formula  space group  functional  B_0 [GPa]
RbZn2AuSr  I4mm  ML-r²SCAN  25.8
Ag4SnIn5  P4/mmm  ML-r²SCAN  61
Re3MnBa4O12  R-3m  ML-r²SCAN  139
Al5NiZr  P4/mmm  ML-r²SCAN  117
Li8LuScTi4Te13  P3m1  ML-GGA-PBEsol  39.5
Nb4Ni4IrPd4Rh3  Pmmm  ML-r²SCAN  244
Hg8Cu6MnBa2P14S7  Cm  ML-r2SCAN+rVV10  63
ScZr2Hf5C8  P3_221  ML-GGA-PBEsol  234
IrAl6O12  R-3  ML-r²SCAN  233
Zn3O4  R-3  ML-r²SCAN  143
Ru2AgCuMg3O9  Pccm  ML-r²SCAN  150
AmThO4  P4/mmm  ML-r²SCAN  190
Tl4Rb3K8IBr12  P1  ML-r2SCAN+rVV10  15.4
Cr4ThC4  I4/m  ML-r²SCAN  192
Pt3MoSr3BaO10  P3  ML-r²SCAN  108
Zr2SrBaO6  P2_1  ML-r²SCAN  153
GeO3  P4/mmm  ML-r2SCAN+rVV10  202
HfK3TeI5  Cm  ML-r2SCAN+rVV10  13.0
VSr2O3  P-3m1  ML-r2SCAN+U  116
Zn4TiHf  Pmmm  ML-r²SCAN  117
Bi5TiLa3Fr3Sb  Pmma  ML-r2SCAN+rVV10  25.8
W2C3  Cmcm  ML-r²SCAN  347
Pd9Mn7  I4/mmm  ML-r²SCAN  146
O3Rh2S  P4_132  ML-r²SCAN  197